# ML estimates for possibly hypothetical materials (not first-principles results)

Calculations on C2H6KNO4S2 (P2_1/c, monoclinic) with ML-r²SCAN yield a vibrational free energy F_vib at T = 100 K of 178.6 meV per atom.
Calculations on PtO4 (Pnnm) with ML-r²SCAN yield a vibrational free energy F_vib at T = 100 K of 75.2 meV per atom.
Calculations on Ti2RaO5 (Cmcm, orthorhombic) with ML-r²SCAN yield a vibrational free energy F_vib at T = 100 K of 61.5 meV per atom.
With ML-r2SCAN+rVV10, we obtain for YLaRb2Cs4Cl12 (C2/c, monoclinic) a vibrational free energy F_vib at T = 100 K of 9.6 meV per atom.
Calculations on NbTlOI4 (C2, monoclinic) with ML-r2SCAN+rVV10 yield a vibrational free energy F_vib at T = 100 K of 14.3 meV per atom.
With ML-r²SCAN, we obtain for KRbH2C2N4 (Pc, monoclinic) a vibrational free energy F_vib at T = 100 K of 131.3 meV per atom.
With ML-r2SCAN+U, we obtain for Zr3FeBr15 (R-3c, rhombohedral) a vibrational free energy F_vib at T = 100 K of 13.6 meV per atom.
Calculations on IrLaF6 (P-31c, trigonal) with ML-r²SCAN yield a vibrational free energy F_vib at T = 100 K of 44.4 meV per atom.
Calculations on CrGa2La3O9 (P2_12_12_1, orthorhombic) with ML-r2SCAN+U yield a vibrational free energy F_vib at T = 100 K of 58.3 meV per atom.
With ML-r²SCAN, we obtain for PtSnO2 (R-3m) a vibrational free energy F_vib at T = 100 K of 52.5 meV per atom.
Calculations on Si2MoRu7Se (P-6m2) with ML-r²SCAN yield a vibrational free energy F_vib at T = 100 K of 36.1 meV per atom.
Calculations on Ge2SeS2 (Cc, monoclinic) with ML-r2SCAN+rVV10 yield a vibrational free energy F_vib at T = 100 K of 28.8 meV per atom.
Calculations on CsPF6 (R-3, rhombohedral) with ML-r²SCAN yield a vibrational free energy F_vib at T = 100 K of 62.2 meV per atom.
Calculations on NdAl3(BO3)4 (R32) with ML-r²SCAN yield a vibrational free energy F_vib at T = 100 K of 107.6 meV per atom.
With ML-r²SCAN, we obtain for AlNdGeO4 (C2, monoclinic) a vibrational free energy F_vib at T = 100 K of 66.5 meV per atom.
Calculations on Sr3O2S (C2/c, monoclinic) with ML-r2SCAN+rVV10 yield a vibrational free energy F_vib at T = 100 K of 35.2 meV per atom.